# Estimates from a network trained on simulations for materials that may not exist (not first-principles results)

Formula; Symmetry; Case; Functional; Remark; Result
orthorhombic hafnium gallium germanide Hf4GaGe4(031) surface; Pnma; -; ML-DFT-r2SCAN; -; WF 4.2 eV
β-Al0.75In0.5Ga0.75O3/β-AlIn0.25Ga0.75O3 on β-AlGaO3(−201); -; -; an ML model of a dielectric-dependent hybrid + SOC; this method failed a lab check; valence band offset ΔEv (positive if lower in β-AlIn0.25Ga0.75O3) 0.4 eV
monoclinic mercury cadmium sulfide Hg2CdS3; Cc; single Cd ↔ Hg site swap, charge: 0; ML-r2SCAN+rVV10; -; antisite pair formation energy (nearby sites) 0.0 eV
Np3Te2S; P-3m1; neutral S vacancy, S-rich; ML-r2SCAN+rVV10; -; E_form 4.8 eV
bilayer AgCSO3F3; -; -; ML-r2SCAN+rVV10; this method failed a lab check; interfacial work of separation 0.15 J/m²
monoclinic NaGeICl2; Cm; -; ML-r2SCAN+rVV10; -; bulk modulus 16 GPa
I4/mcm Zr2Ni(101) on Fm-3m Ar(110); -; -; ML-r2SCAN+rVV10 with HSE06 band edges; this method failed a lab check; ΦBn 2.6 eV
La0.5Y0.5ScO3/La0.5Bi0.5GaO3, coherently strained to (001)-oriented K0.5Ag0.5TaO3; -; -; an ML model of a dielectric-dependent hybrid + SOC; this method failed a lab check; conduction band offset ΔEc (positive if lower in La0.5Y0.5ScO3) -1.5 eV
K6Ba5Ca2Sn2O12; P2/c; -; ML-DD-r2SCANH with spin-orbit coupling; -; estimated band-gap energy 3.6 eV
monoclinic Ca3SbP; P21/c; -; ML-r2SCAN+rVV10; -; me* 0.8 m_e
orthorhombic rubidium platinum nitride RbPtN2; Cmcm; neutral N monovacancy, under nitrogen-rich conditions; ML-r2SCAN+rVV10; -; E_form 1.3 eV
YH2 on H-terminated diamond(001); -; -; ML-r2SCAN with HSE06 band edges; this method failed a lab check; ΦBn 4.1 eV
amorphous Ga–Mg–Y–O (34.2 at.% Ga, 3.7 at.% Mg, 2.9 at.% Y and 59.3 at.% O); -; -; an ML model of a learned potential; -; mass density 4.3 g/cc
hexagonal ZrB2(11-20)/β-In2S3(001) interface; -; -; ML-r2SCAN+rVV10; this method failed a lab check; separation work 2.0 J/m²
orthorhombic ordered Sr1.2Ca0.8FeF7; Cmm2; -; ML-r2SCAN+U; -; estimated band-gap energy 3.4 eV
ZnAl4P4Te; P3m1; -; ML-HSE06 with spin-orbit coupling where it matters, over all directions; -; me* 0.4 m_e
La2UN4; Pbam; -; ML-DFT-r2SCAN; -; heat of formation -1.7 eV per atom
orthorhombic barium dysprosium nickel oxide BaDy2NiO5; Immm; -; ML-DFT-HSE06; -; high-frequency dielectric constant 4.1
cubic KHgF3(100)/cubic SrTiO3(110) heterojunction, lattice match 3; -; -; ML-r2SCAN+rVV10 with HSE06 band edges; -; valence band offset ΔEv (positive if lower in SrTiO3) -0.9 eV
tetragonal barium tantalum nitride Ba3Ta3N7; I4/m; -; ML-DFT-r2SCAN; -; me* 1.0 m_e
amorphous Fe72Ta14Zr14 oxide; -; -; ML-r2SCAN+rVV10; a learned potential made the glass; energy of formation from the elements -2.5 eV per atom
film of Pt2Si on 6H-SiC(0001); -; -; ML-DFT-r2SCAN; -; energy per unit interface area 1.3 J/m²
monoclinic Cu2ZnSnTe3S; Cm; -; ML-r2SCAN+rVV10; -; elastic shear modulus 25 GPa
amorphous Si–Y–Al–O–N (30.6 at.% Si, 7.4 at.% Y, 2.9 at.% Al, 24.3 at.% O and 34.9 at.% N); -; -; ML-r2SCAN+rVV10; a learned potential made the glass; energy of formation from the elements -2.0 eV per atom